These calculated values have been blurred a little, so none is exact

We ran approximate HSE06 on a vacant La site adjacent to a vacancy left by a missing O atom in hexagonal La2O3 (P-3m1) (remark: the host may rearrange around v_La–v_O(+1)) and found that its transition level above valence band (+1/-1) is 1.28 eV. When N substituting for O paired with substitutional Y on the Sn sublattice in alpha-SnO (P4/nmm) is calculated with approximate HSE06 (remark: N_O–Y_Sn(0) has rearranged away from the named sites), the binding energy (positive if they attract) (between neutral defects) is 0.9 eV. When substitutional Sc on the Ga site immediately neighbouring one C atom in place of a host N atom in wurtzite GaN is calculated with approximate HSE06, the transition level below conduction band (+3/0) is 3.05 eV. We ran approximate HSE06 on the Sc_Hf-W_Hf pair in HfZrO4 (Pc) (an ordered alloy) and found that its complex binding energy, Sc_Hf(-1) + W_Hf(+2) → Sc_Hf–W_Hf(+1) is 0.38 eV. When C on Ge's site next to N on Ge's site in germanium is calculated with approximate HSE06, the CBM-referenced depth of ε(-2/-3) is 0.33 eV. When S on the Si site paired with a Sb atom occupying a Si site in silicon is calculated with approximate HSE06, the binding energy (positive if they attract) (S_Si(0) + Sb_Si(+1) → S_Si–Sb_Si(+1)) is 0.59 eV. We ran approximate HSE06 on the V_Hf-V_O complex in ferroelectric orthorhombic HfO2 (remark: the host may rearrange around v_Hf–v_O(+2); a lower state of v_Hf–v_O(+2) may be missing; v_Hf(0) can rearrange into a lower defect; the host may rearrange around v_Hf(0); v_Hf can rearrange into a lower defect) and found that its fixed-charge binding energy (q = +2) is 1.74 eV. When a complex of carbon on the aluminum site and a hydrogen interstitial in α-Al2O3 (R-3c) is calculated with approximate HSE06 (remark: C_Al–H_i(-4) can rearrange into a lower defect; some electrons of C_Al–H_i(-4) may be the host's own; C_Al–H_i(-4) may not be converged; the host may rearrange around C_Al–H_i(-3)), the transition level above valence band (-3/-4) is 7.28 eV. We ran approximate HSE06 on the O_N substitutional defect directly beside the V_N defect in bulk hexagonal BN (remark: O_N–v_N(+1) has rearranged away from the named sites; O_N–v_N can rearrange into a lower defect) and found that its location of ε(+2/+1) above the valence band edge is 1.96 eV. We ran approximate HSE06 on Al on Si's site next to As on Si's site in alpha-quartz SiO2 (P3221) and found that its pair binding energy (Al_Si(0) + As_Si(+1) → Al_Si–As_Si(+1)) is 0.85 eV. When Ag(i) carrying total charge +2 in LiTaO3 (rhombohedral, unpaired electrons: 1) is calculated with approximate r2SCAN, the long-range migration barrier (within the (0 0 1) plane) is 1.71 eV. When B on Si's site next to Si on N's site in β-Si3N4 is calculated with approximate HSE06 (remark: B_Si–Si_N(0) can rearrange into a lower defect; B_Si–Si_N can rearrange into a lower defect), the transition level for +1/0 relative to the VBM is 1.59 eV. When the Si_Sc-V_Sc complex in cubic Sc2O3 (Ia-3) is calculated with approximate HSE06 (remark: the host may rearrange around Si_Sc–v_Sc(+3); the host may rearrange around v_Sc(+2); a lower state of v_Sc(+2) may be missing), the reaction energy gain for Si_Sc(+1) + v_Sc(+2) → Si_Sc–v_Sc(+3) is 0.85 eV. When a complex of Hf on the Zr sublattice and substitutional Mg on the Zr site at nearest-neighbour separation in monoclinic ZrO2 is calculated with approximate HSE06 (remark: the host may rearrange around Hf_Zr–Mg_Zr(+1); the host may rearrange around Mg_Zr(+1)), the defect-pair binding energy for Hf_Zr(0) + Mg_Zr(+1) → Hf_Zr–Mg_Zr(+1) is -0.08 eV. We ran approximate HSE06 on a complex of substitutional Al on the Ge site and N at a site normally held by O at nearest-neighbour separation in quartz-type GeO2 and found that its -1/-2 charge-state transition energy above the VBM is 4.14 eV. When N on O's site next to Zn on In's site in bixbyite In2O3 is calculated with approximate HSE06, the transition level below conduction band (+3/+2) is 1.56 eV. When a single Ga atom replacing Mg and a single N atom replacing O on neighbouring sites in rock-salt MgO is calculated with approximate HSE06, the energy released by the reaction Ga_Mg(+1) + N_O(+1) → Ga_Mg–N_O(+2) is 0.18 eV. When substitutional nitrogen on the arsenic sublattice next to substitutional oxygen on the arsenic sublattice in zinc-blende GaAs is calculated with approximate HSE06 (remark: the host may rearrange around N_As–O_As(-1); the host may rearrange around O_As(-1)), the association energy for N_As(0) + O_As(-1) → N_As–O_As(-1) is 0.11 eV. When substitutional Ge on the Co sublattice diffusing with a Co vacancy in CoSi2 (fluorite-type) is calculated with approximate r2SCAN (remark: In r2SCAN the search met a form with two or more host atoms on other elements' sites, 1.7 eV under the path's top), the activation energy for migration (in all three dimensions) is 3.04 eV. When oxygen in place of one nitrogen atom paired with scandium in place of one aluminum atom in w-AlN is calculated with approximate HSE06, the 0/-1 charge-state transition energy above the VBM is 4.76 eV. When vacancy-mediated rhenium diffusion in Ag (Fm-3m) (fcc, on Ag's site, paired with a vacancy of Ag) is calculated with approximate r2SCAN (remark: The lowest form has the vacancy as far from the guest as the definition allows, so they may repel, and be kept together only by the definition), the long-range migration barrier (in all three dimensions) is 1.18 eV. We ran approximate HSE06 on a vacant O site as a nearest neighbour of Ca on the Ga sublattice in beta-Ga2O3 (C2/m) and found that its reaction energy gain for Ca_Ga(-1) + v_O(+2) → Ca_Ga–v_O(+1) is 0.51 eV. We ran approximate HSE06 on Al on Sn's site next to Nb on Sn's site in rutile SnO2 and found that its pair binding energy for a Fermi level at the valence band's top is -0.06 eV. We ran approximate HSE06 on a single B atom replacing Si and the C_i defect on neighbouring sites in 4H-SiC and found that its pair binding energy at total charge +1 is 4.48 eV.